README: all listed values are machine-learned estimates of what the stated method would give and should not be cited as calculations or measurements. Some random noise has been added.

In the estimated r2SCAN+rVV10 description of the Ir(111)/anti-CdI2-type Ta2C(0001) stack with a sheet density of 8.6e14 N atoms per cm² between the layers (remark: this method has passed no lab check, and failed one on pairs that react), the relaxed separation work is 2.68 J/m².
The estimated r2SCAN number for the separation energy per unit area (after relaxation, impurity kept on the side that minimizes the energy) of an overlayer of Ba(110) on Zr-ended aluminium diboride-type ZrB2(0001) with B at 0.83 monolayer coverage at the buried interface (remark: not checked against measurements) is 2.08 J/m².
What does estimated r2SCAN+rVV10 give for the relaxed work of separation of Na(110) in contact with ZrO2(111) (baddeleyite structure) across an interface containing 3.0 atoms/nm² of H (remark: this method failed a lab check: a work of adhesion's change between two substrates)? about 0.9 J/m².
Within the estimated r2SCAN approximation, the relaxed adhesion energy (work per area to split the interface, minimized over which surface keeps the impurity) for the Bi(0001)/baddeleyite-type ZrO2(001) interface with 7.5 Al atoms per square nanometre (remark: not checked against measurements) takes the value 0.5 J/m².
Estimated r2SCAN+rVV10 relaxed film-substrate work of separation for the interface between Cu(111) and ZrO2-ended cubic perovskite-type BaZrO3(001) containing S at a coverage of 0.55 ML (remark: this method failed a lab check: a work of adhesion's change between two substrates): 0.7 J/m2.
With estimated r2SCAN+rVV10, the separation energy per unit area (after relaxation, impurity kept on the side that minimizes the energy) for the Zn(0001)/rock salt-type LiCl(001) stack with H at 0.53 monolayer coverage between the layers (remark: this method failed a lab check: a work of adhesion's change between two substrates) is about 0.4 J/m2.
In this work, the relaxed separation work (lower of the values for leaving the impurity on the film or on the substrate) for the Ag(111)/LaAlO3(10-14) (rhombohedral perovskite structure) boundary decorated with F at an areal density of 4.9 nm^-2 (remark: this method failed a lab check: a work of adhesion's change between two substrates) at the estimated r2SCAN+rVV10 level is 1.81 J/m².
